Values estimated by a neural network for real and hypothetical materials

At the ML-r2SCAN level, Mg4HoLa (Cmmm) shows an interband contribution to ε_2 at 0.5 eV of 68.

According to ML-r2SCAN, VCoAlGe (F-43m) has an interband contribution to ε_2 at 0.5 eV of 26.8.

At the ML-r2SCAN level, tetragonal intermetallic YMg2Au2 (#139) shows an interband contribution to ε_2 at 0.5 eV of 61.

According to ML-r2SCAN, tetragonal Y2Ru4Ge3As (#99) has an interband contribution to ε_2 at 0.5 eV of 34.7.

According to ML-r2SCAN, cubic titanium iridium manganese nitride (Ti3IrMn2N) (#227) has an interband contribution to ε_2 at 0.5 eV of 69.

According to ML-r2SCAN, monoclinic intermetallic NbIn17Ni2Sn5 (#12) has an interband contribution to ε_2 at 0.5 eV of 154.

At the ML-r²SCAN+rVV10 level, cubic yttrium niobium cobalt selenide (Y14NbCo14Se37) (#216) shows an interband contribution to ε_2 at 0.5 eV of 4.22.

At the ML-r2SCAN level, tetragonal barium silver iron germanide (Ba2AgFe4Ge3) (#115) shows an interband contribution to ε_2 at 0.5 eV of 36.8.

At the ML-r2SCAN level, monoclinic intermetallic Sc8IrBi2 (#12) shows an interband contribution to ε_2 at 0.5 eV of 48.

According to ML-r2SCAN, tetragonal intermetallic CoNi2 (#139) has an interband contribution to ε_2 at 0.5 eV of 52.

According to ML-r2SCAN, orthorhombic intermetallic Sc3CoGa10 (#47) has an interband contribution to ε_2 at 0.5 eV of 57.

According to ML-r2SCAN, cubic intermetallic TmScCo4 (#216) has an interband contribution to ε_2 at 0.5 eV of 58.